Task: estimate the ML-DD-RSH-CAM result for niobium at the titanium position in ZrTiO4 (#13) (remark: further charges may be stable).
Answer: (0/+) level relative to the valence band maximum 4.3 eV

Q: What does ML-r2SCAN+rVV10 with HSE06 band edges give for a CuZn (110) coating on wolframite-structured magnesium tungstate (−111)?
A: The n-type SBH is 0.7 eV.

Task: estimate the ML-r2SCAN+U result for CsNaSe2Ge4O12 (#12).
Answer: predicted bandgap energy 3.7 eV

Task: estimate the ML-GGA-PBEsol result for a (100) slab of PrPtPb (#216).
Answer: surface formation energy 1.0 J m-2

Task: estimate the ML-r2SCAN+rVV10 result for Sc3YTe2 (C222) (remark: without LO-TO splitting).
Answer: top zone-centre optical mode 242 1/cm

Q: What does ML-r²SCAN give for the (010) surface of Ge3Sb2 (Ibam)?
A: The energy of oxygen adsorption with the regularized-restored SCAN (r²SCAN) functional is 0.7 eV.

Task: estimate the ML-r²SCAN result for Y3Ti2Ni12Ge4C (#1) (remark: without LO-TO splitting).
Answer: top zone-centre optical mode 517 1/cm

Q: What does ML-r²SCAN give for Cs2SbBr5 (#173)?
A: The optical dielectric constant calculated with r2SCAN is 3.5.

Task: estimate the ML model of an optimally tuned hybrid with spin-orbit coupling result for LiVO3·H2O (P1).
Answer: predicted bandgap energy 6.3 eV

Q: What does ML-r²SCAN give for Ca2ZnPtO6 (P21/c)?
A: The unscreened plasma frequency is 1.2 eV.

Task: estimate the ML-r²SCAN result for Co2TiGa (Fm-3m) (remark: without LO-TO splitting).
Answer: top zone-centre optical mode 284 1/cm

Task: estimate the ML-HSE06 result for Ba3Si2O6(OH)2·2H2O (Cc).
Answer: predicted bandgap energy 6.3 eV

Q: What does ML-r²SCAN give for a (011) slab of LuAlSi3O9 (#2)?
A: The surface formation energy is 1.3 J m-2.

Task: estimate the ML-r2SCAN+rVV10 result for the ThS2 bilayer (remark: this method failed a lab check).
Answer: work of separation 0.35 J m-2

Task: estimate the ML-r²SCAN result for a (112) slab of Y5Fe9Ir3Au (#47).
Answer: surface formation energy 1.8 J m-2

Q: What does ML-r²SCAN give for an amorphous SiO2/HfO2 stack with an oxide layer whose cations are 50% gallium and 50% holmium (remark: a learned potential made the glass; this method failed a lab check; the HfO2 is largely crystalline)?
A: The V_th shift is -0.15 V.

Q: What does ML-r²SCAN give for Zr3CrMn8 (#1)?
A: The predicted bandgap energy is 0.0 eV.

Q: What does ML-r²SCAN give for Zr5Ti5Pt12 (#123)?
A: The unscreened plasma frequency is 3.2 eV.

Q: What does ML-r²SCAN give for AcNi2Fe2Mo (#139)?
A: The ρ(300 K) is 64 μΩ·cm.

Q: What does ML-r2SCAN+rVV10 with HSE06 band edges give for hexagonal Mo2GaC (0001) deposited on cubic barium fluoride (111) (remark: this method failed a lab check)?
A: The n-type SBH is 2.5 eV.

Task: estimate the ML-r²SCAN result for Si in dilute solid solution in Pa (#229).
Answer: enthalpy of dissolution of the solute from its elemental form -0.8 eV

Q: What does ML-r²SCAN give for NaY2Ta3O9 (#165)?
A: The predicted bandgap energy is 0.1 eV.

Q: What does ML-r2SCAN+U and HSE06 give for CaMnO(PO4) (#9)?
A: The ion-clamped dielectric constant is 3.5.

Task: estimate the ML-r²SCAN result for a-Al0.62Ti0.19Mg0.19O1.5 (remark: a learned potential made the glass).
Answer: low-frequency dielectric constant 11